# Output of a DFT surrogate

At the ML-r2SCAN+rVV10 level, BL PtAsO₃F (remark: this method failed a lab check) shows a work of separation of 0.373 J/m².
According to ML-r2SCAN+rVV10, BL MgCl₂ (remark: this method failed a lab check) has a work of separation of 0.168 J/m².
At the ML-r2SCAN+rVV10 level, BL InSe (remark: this method failed a lab check) shows a work of separation of 0.240 J/m².
According to ML-r2SCAN+rVV10, BL BiSe₂Br₂ (remark: this method failed a lab check) has a work of separation of 0.225 J/m².
According to ML-r2SCAN+rVV10, BL TaPd₂Te₂ (remark: this method failed a lab check) has a work of separation of 0.374 J/m².
According to ML-r2SCAN+rVV10, bilayer GeTe (remark: this method failed a lab check) has a work of separation of 0.343 J/m².
According to ML-r2SCAN+rVV10, bilayer NbCoTe4 (remark: this method failed a lab check) has a work of separation of 0.365 J/m².
According to ML-r2SCAN+rVV10, BL AgTe₂ (remark: this method failed a lab check) has a work of separation of 0.474 J/m².
According to ML-r2SCAN+rVV10, BL Bi₂S₂Se (remark: this method failed a lab check) has a work of separation of 0.280 J/m².
According to ML-r2SCAN+rVV10, BL ZrP (remark: this method failed a lab check) has a work of separation of 0.407 J/m².
According to ML-r2SCAN+rVV10, BL (IO)₂SO₄ (remark: this method failed a lab check) has a work of separation of 0.266 J/m².
At the ML-r2SCAN+rVV10 level, BL GeSb₂Te₄ (remark: this method failed a lab check) shows a work of separation of 0.328 J/m².
At the ML-r2SCAN+rVV10 level, BL NaInI₄O₁₂ (remark: this method failed a lab check) shows a work of separation of 0.756 J/m².
According to ML-r2SCAN+rVV10, bilayer CoI2 (remark: this method failed a lab check) has a work of separation of 0.217 J/m².
At the ML-r2SCAN+rVV10 level, BL Mn₃Te₄ (remark: this method failed a lab check) shows a work of separation of 0.505 J/m².
According to ML-r2SCAN+rVV10, BL CrOBr (remark: this method failed a lab check) has a work of separation of 0.251 J/m².
According to ML-r2SCAN+rVV10, BL MgCu₃Cl₂(OH)₆ (remark: this method failed a lab check) has a work of separation of 0.740 J/m².
At the ML-r2SCAN+rVV10 level, BL TlOBr (remark: this method failed a lab check) shows a work of separation of 0.248 J/m².
At the ML-r2SCAN+rVV10 level, bilayer VI2 (remark: this method failed a lab check) shows a work of separation of 0.206 J/m².
At the ML-r2SCAN+rVV10 level, BL Mg₂Al₂Se₅ (remark: this method failed a lab check) shows a work of separation of 0.239 J/m².
At the ML-r2SCAN+rVV10 level, BL RaPSe₃ (remark: this method failed a lab check) shows a work of separation of 0.256 J/m².
According to ML-r2SCAN+rVV10, BL ClS₂ (remark: this method failed a lab check) has a work of separation of 0.220 J/m².
According to ML-r2SCAN+rVV10, bilayer Sb2Se2S (remark: this method failed a lab check) has a work of separation of 0.297 J/m².
At the ML-r2SCAN+rVV10 level, BL SnCPH₃O₃ (remark: this method failed a lab check) shows a work of separation of 0.205 J/m².
According to ML-r2SCAN+rVV10, BL AlTeBr (remark: this method failed a lab check) has a work of separation of 0.187 J/m².
According to ML-r2SCAN+rVV10, BL WO₃ (remark: this method failed a lab check) has a work of separation of 0.423 J/m².
At the ML-r2SCAN+rVV10 level, BL NiS₂ (remark: this method failed a lab check) shows a work of separation of 0.448 J/m².
At the ML-r2SCAN+rVV10 level, bilayer TaNiTe2 (remark: this method failed a lab check) shows a work of separation of 0.372 J/m².
According to ML-r2SCAN+rVV10, BL TiPbSe₃ (remark: this method failed a lab check) has a work of separation of 0.324 J/m².
According to ML-r2SCAN+rVV10, BL LiClO₂ (remark: this method failed a lab check) has a work of separation of 0.285 J/m².
According to ML-r2SCAN+rVV10, BL ZrTe₂ (remark: this method failed a lab check) has a work of separation of 0.323 J/m².
According to ML-r2SCAN+rVV10, bilayer ThHfS4 (remark: this method failed a lab check) has a work of separation of 0.289 J/m².